ML estimates for possibly hypothetical materials:

Crystal & Functional & Remark & Estimated Tauc gap [eV] \\
\hline
melt-quenched amorphous S$_{47}$Sb$_{31}$Te$_{22}$ & ML-r2SCAN with HSE06's shift & a learned potential made the glass; this method failed a lab check & 1.1 \\
melt-quenched amorphous Si$_{0.82}$Al$_{0.15}$B$_{0.03}$O$_{1.91}$ & ML-r2SCAN with HSE06's shift & a learned potential made the glass; this method failed a lab check & 7.2 \\
melt-quenched amorphous Y$_{0.65}$Ge$_{0.35}$O$_{1.675}$ & ML-r2SCAN with HSE06's shift & a learned potential made the glass; this method failed a lab check & 5.1 \\
melt-quenched amorphous Ga$_{4}$Ge$_{34}$Se$_{62}$ & ML-r2SCAN with HSE06's shift & a learned potential made the glass; this method failed a lab check & 1.4 \\
amorphous Hf33La29Al20Ta18 oxide & ML-r2SCAN with HSE06's shift & a learned potential made the glass; this method failed a lab check & 5.2 \\
melt-quenched amorphous Ti$_{0.37}$Si$_{0.31}$B$_{0.18}$Zr$_{0.14}$O$_{1.91}$ & ML-r2SCAN with HSE06's shift & a learned potential made the glass; this method failed a lab check & 4.5 \\
melt-quenched amorphous Si$_{0.5}$Al$_{0.34}$P$_{0.11}$Hf$_{0.05}$O$_{1.885}$ & ML-r2SCAN with HSE06's shift & a learned potential made the glass; this method failed a lab check & 6.6 \\
melt-quenched amorphous Ca$_{0.6}$Hf$_{0.28}$Al$_{0.12}$O$_{1.34}$ & ML-r2SCAN with HSE06's shift & a learned potential made the glass; this method failed a lab check & 5.3 \\
melt-quenched amorphous Hf$_{0.64}$Ta$_{0.23}$Si$_{0.09}$Ti$_{0.04}$O$_{2.115}$ & ML-r2SCAN with HSE06's shift & a learned potential made the glass; this method failed a lab check & 4.8 \\
melt-quenched amorphous Hf$_{0.61}$Sc$_{0.39}$O$_{1.805}$ & ML-r2SCAN with HSE06's shift & a learned potential made the glass; this method failed a lab check & 5.4 \\
melt-quenched amorphous Ta$_{0.84}$Ga$_{0.11}$Ca$_{0.05}$O$_{2.315}$ & ML-r2SCAN with HSE06's shift & a learned potential made the glass; this method failed a lab check & 4.7 \\
amorphous Si74Al26 oxynitride with 53% N & ML-r2SCAN with HSE06's shift & a learned potential made the glass; this method failed a lab check & 5.1 \\